These calculated values have been blurred a little, so none is exact.

Property: free energy of segregation to grain boundaries; system: Pb in the W matrix (T = 650 K); approximate DFT-r2SCAN value: -2.17 eV.
For the migration barrier (in all three dimensions) for diffusion of the S(C)-V(C) complex in diamond-cubic carbon (Fd-3m, cubic, neutral charge state) (remark: The program warned of excitonic_instability at the lowest form or on the highest hop, so an electronic state may not be the lowest), the approximate DFT-r2SCAN value is about 7.57 eV.
This section concerns N migration by the vacancy mechanism in Sc2O3 (Ia-3, bixbyite, on O's site, paired with a vacancy of O, charge +1), whose top of the highest hop in which the guest moves in approximate DFT-r2SCAN is 1.25 eV.
In the case of F migration by the vacancy mechanism in SnO2 (P42/mnm, rutile, on O's site, paired with a vacancy of O, charge +1) (remark: The lowest form has the vacancy as far from the guest as the definition allows, so they may repel, and be kept together only by the definition; In r2SCAN, at the highest saddle, a mostly filled level lies 0.13 eV above the host's conduction edge, so with that method's gap the defect may not hold this charge there), the top of the highest hop in which the guest moves from approximate DFT-HSE06 is 2.31 eV.
Density functional theory with approximate r2SCAN+rVV10 puts the work of separation for Cu3Au (111) in contact with fluorite-type CoSi2 (110) at about 3.16 J/m².
